Formula & Space group & Method & Modulus of rigidity [GPa] \\
\hline
La$_{4}$YSn$_{2}$N$_{2}$ & I$\bar{4}$m2, No. 119 & ML-r²SCAN+rVV10 & 35 \\
Ag$_{2}$Mo$_{3}$O$_{10}$ & C2/m, No. 12 & ML-DFT (PBEsol) & 16 \\
YCu$_{5}$O$_{4}$ & C2/c, No. 15 & ML-DFT (r2SCAN) & 17 \\
Ta$_{2}$Ti$_{2}$VZn & I4/mmm, No. 139 & ML-DFT (r2SCAN) & 52 \\
ScNi6In6 & Immm & ML-DFT (r2SCAN) & 55 \\
Sr9Ni8Sb4Pd12 & C2/m & ML-DFT (r2SCAN) & 30 \\
Sr4Ca10Mg3In5Pd & P2/m & ML-DFT (r2SCAN) & 15 \\
In$_{2}$NbMo & Pmmm, No. 47 & ML-DFT (r2SCAN) & 59 \\
Zn$_{3}$GaFe$_{8}$Cu$_{2}$W$_{2}$ & P4/mmm, No. 123 & ML-DFT (r2SCAN) & 64 \\
TlBSe$_{2}$ & Cc, No. 9 & ML-DFT (r2SCAN) & 8 \\
MnScAlO$_{4}$ & Pnma, No. 62 & ML-r²SCAN+U & 73 \\
Ca8Si3As3 & C2 & ML-r²SCAN+rVV10 & 32 \\
Ca7Cd(O2)8 & P1 & ML-DFT (r2SCAN) & 45 \\
SrIr$_{3}$Sn$_{4}$ & P4/mmm, No. 123 & ML-DFT (r2SCAN) & 37 \\
La$_{8}$Y$_{8}$SbAsSe$_{12}$S$_{8}$Br$_{2}$ & P1, No. 1 & ML-DFT (r2SCAN) & 30 \\
BaNd$_{2}$FeSe$_{5}$ & I4/mcm, No. 140 & ML-DFT (r2SCAN) & 29 \\
MgAu$_{2}$GeS$_{4}$ & P$\bar{4}$2c, No. 112 & ML-DFT (r2SCAN) & 10 \\
Cr6Po2S & P21/c & ML-r²SCAN+rVV10 & 27 \\
nickel metasilicate (NiSiO$_{3}$) & P2$_{1}$, No. 4 & ML-DFT (r2SCAN) & 43 \\
Ca9Cd3Mo4N2F2 & Fm-3m & ML-DFT (r2SCAN) & 38 \\
Fr$_{2}$RbBr$_{3}$ & P$\bar{3}$m1, No. 164 & ML-r²SCAN+rVV10 & 6 \\
Ba5Sn4Ag & P4/mmm & ML-DFT (r2SCAN) & 17 \\
TiNi$_{3}$Al$_{2}$ & P$\bar{3}$m1, No. 164 & ML-DFT (r2SCAN) & 76 \\
Na4Li8Sn3Sb & I4/mmm & ML-DFT (r2SCAN) & 19 \\